Learned estimates of DFT results for known or invented materials

Calculations on the (010) face of Ba2 Ga1 Sc1 Se5 (Cmc2₁) (from the bulk band edges) with ML-r2SCAN+rVV10 yield an ionization potential of 6.07 eV.

With ML-DFT-HSE06, we obtain for the (100) face of As4 Sn3 (Fd3̄m) (from the bulk band edges) an ionization potential of 5.14 eV.

Calculations on the (100) face of As1 Nb9 O25 (I4̄) (from the bulk band edges) with ML-DFT-HSE06 yield an ionization potential of 8.46 eV.

With ML-DFT-HSE06, we obtain for the (201) face of Cs3 H1 O8 S2 (P2₁) (from the bulk band edges) an ionization potential of 6.88 eV.